Machine-learning estimates for materials that may not exist (not calculations).

erbium oxyselenide (Er2O2Se) in P-3m1, no. 164 was studied in ML-DFT (PBEsol), where its static dielectric constant equals 13.6.
Within ML-r2SCAN+rVV10, C2/m Ni3Sn4(100) on P-6m2 TaN(11-20), fit 3 (remark: this method failed a lab check) is found to have a work of separation of 3.38 J/m².
ScMo in Pmma, no. 51 was studied in ML-r2SCAN meta-GGA, where its resistivity at 300 K equals 47 μΩ cm.
Within ML-r2SCAN, from the Fermi surface, Ag4Cu9In2Sr8 in C2/m, no. 12 is found to have a mean plasma frequency of 3.06 eV.
Within ML-r2SCAN meta-GGA, ScHf2TeP4 in P2/m is found to have a shear modulus of 50 GPa.
PbCdNiO4 in Imma was studied in ML-r2SCAN+U, where its hole mass equals 2.18 m_e.
The (001) surface of Li4InGa3Te8 in P-4 was studied in an ML model of the study of adsorption in HSE06+D4 (starting from r2SCAN+rVV10's structures), where its adsorption energy of H by HSE06+D4 equals 0.69 eV.
Gd2O3 (110) grown on NdZn (100) was studied in ML-r2SCAN+rVV10 (remark: this method failed a lab check), where its work of separation equals 1.73 J/m².
Within ML-r2SCAN meta-GGA, BaMgSn2 in Cmcm is found to have a bulk modulus of 37.2 GPa.
the Al2GeSe (210) surface in Pna21, no. 33 was studied in ML-r2SCAN meta-GGA, where its surface energy equals 0.68 J/m2.
silver gallium sulfide (AgGaS2) in I-42d, no. 122 was studied in ML-r2SCAN meta-GGA, where its static dielectric constant equals 9.0.
Nb4Ni4Sn7 in I4/mmm was studied in ML-r2SCAN meta-GGA (remark: without LO-TO splitting), where its highest zone-center phonon equals 263 cm-1.
Within ML-r2SCAN+rVV10, HfSi2O in Cmmm is found to have a shear modulus of 81 GPa.
germanium-antimony-tellurium-selenium glass (5 at.% Ge, 21 at.% Sb, 28 at.% Te and 46 at.% Se) was studied in ML-r2SCAN+D3 (remark: a learned potential made the glass), where its formation energy equals -0.06 eV/atom.
Sn7AgY7La5Se29 in P-1, no. 2 was studied in ML-r2SCAN+rVV10, where its predicted band gap equals 0.00 eV.
Within ML-r2SCAN+rVV10 with HSE06 band edges, TiN (110)/MoS2 monolayer (remark: this method failed a lab check) is found to have an electron barrier of 0.33 eV.
Within ML-r2SCAN with HSE06's shift, amorphous B78Au22 oxynitride with 48% N (remark: a learned potential made the glass; this method failed a lab check) is found to have a predicted Tauc gap of 3.65 eV.
Within ML-r2SCAN meta-GGA, SrAl2Si2O8 in P21/c is found to have an electron effective mass of 0.48 m_e.
An arsenic vacancy in Na2AsTe3 in P21/c, no. 14 was studied in ML-r2SCAN with HSE06 band edges (remark: further charges may be stable), where its transition level above valence band (+1/0) equals 0.60 eV.
Y5Fe2Se2 in Cmcm was studied in ML-r2SCAN meta-GGA, where its resistivity at 300 K equals 150 μΩ cm.
Within ML-r2SCAN meta-GGA, Al alloyed with La (T = 500 K) is found to have a free energy of segregation to grain boundaries of -1.82 eV.
Sulfur replacing nitrogen in pyrite-type SiN2 was studied in ML-r2SCAN with HSE06 band edges (remark: further charges may be stable), where its transition level above valence band (+1/0) equals 4.43 eV.
Within ML-r2SCAN meta-GGA, the (113) surface of TbCoB in P4/nmm is found to have a surface energy of 1.67 J/m2.
Within ML-r2SCAN+U, the TiCoLi4O6 (010) surface in C2, no. 5 is found to have a surface energy of 1.04 J/m2.